Formula	Theory	Remark	E [GPa]
amorphous Ge0.89Hf0.11O2	ML-r2SCAN+rVV10	a learned potential made the glass	50
amorphous In0.56Ge0.28Si0.16O1.72	ML-r2SCAN+rVV10	a learned potential made the glass	90
amorphous In0.24Se0.47S0.29	ML-r2SCAN+rVV10	a learned potential made the glass	24
Co0.77Fe0.09Nb0.09B0.05 glass	ML-r2SCAN	a learned potential made the glass; the modulus is about 15% above a fully relaxed glass's	158
amorphous La/Nb-doped TeO$_2$ (9 cation % La and 9 cation % Nb)	ML-r2SCAN+rVV10	a learned potential made the glass	48
amorphous Si0.67Zr0.2Hf0.07Al0.06O1.97	ML-r2SCAN+rVV10	a learned potential made the glass	74
amorphous Te0.82Ge0.18O2	ML-r2SCAN+rVV10	a learned potential made the glass	48
amorphous As49Al36Ba15 oxide	ML-r2SCAN+rVV10	a learned potential made the glass	60
amorphous In0.66Ba0.28Al0.06O1.36	ML-r2SCAN+rVV10	a learned potential made the glass	72
amorphous Si0.69Y0.25Sr0.06O1.815	ML-r2SCAN+rVV10	a learned potential made the glass	75
amorphous Si51Zr49 oxide	ML-r2SCAN+rVV10	a learned potential made the glass	87
Fe0.51Sc0.17P0.32 glass	ML-r2SCAN	a learned potential made the glass; the modulus is about 15% above a fully relaxed glass's	134
amorphous La88Zn12 oxynitride with 34% N	ML-r2SCAN+rVV10	a learned potential made the glass	69
amorphous Hf68C32 at 2.487 g/cm³	ML-r2SCAN+rVV10	a learned potential made the glass	164
amorphous BMgOxNy (B:Mg = 64:36, O:N = 82:18)	ML-r2SCAN+rVV10	a learned potential made the glass	81
amorphous Si–C–N (55 at.% Si, 9 at.% C and 36 at.% N, density 2.488 g/cm³)	ML-r2SCAN+rVV10	a learned potential made the glass	174
amorphous YSiOxNy (Y:Si = 79:21, O:N = 50:50)	ML-r2SCAN+rVV10	a learned potential made the glass	115
amorphous Ge30Se43Te27	ML-r2SCAN+rVV10	a learned potential made the glass	18
amorphous Al68Hf17Co9La6 oxide	ML-r2SCAN+rVV10	a learned potential made the glass	144
amorphous Bi0.52Mg0.38Si0.1O1.36	ML-r2SCAN+rVV10	a learned potential made the glass	64
amorphous B0.84Hf0.16O1.58	ML-r2SCAN+rVV10	a learned potential made the glass	47
amorphous AlSiOxNy (Al:Si = 63:37, O:N = 67:33)	ML-r2SCAN+rVV10	a learned potential made the glass	167
amorphous Mg0.6Si0.3In0.1O1.35	ML-r2SCAN+rVV10	a learned potential made the glass	110
amorphous W45B36Ta19	ML-r2SCAN	a learned potential made the glass; the modulus is about 15% above a fully relaxed glass's	292
amorphous Hf0.43Mg0.37Ti0.2O1.63	ML-r2SCAN+rVV10	a learned potential made the glass	136
amorphous Sc0.6B0.23Al0.17O1.5	ML-r2SCAN+rVV10	a learned potential made the glass	120
amorphous Sb10Si11Se79	ML-r2SCAN+rVV10	a learned potential made the glass	13
amorphous Ta0.96Hf0.04O2.48	ML-r2SCAN+rVV10	a learned potential made the glass	94
amorphous Si0.67Al0.25Y0.08O1.835	ML-r2SCAN+rVV10	a learned potential made the glass	77
amorphous Ta0.83Ti0.12Al0.05O2.39	ML-r2SCAN+rVV10	a learned potential made the glass	94
amorphous Ca61La31Ir8 oxide	ML-r2SCAN+rVV10	a learned potential made the glass	73
amorphous Ta0.54Ge0.31S0.15	ML-r2SCAN+rVV10	a learned potential made the glass	135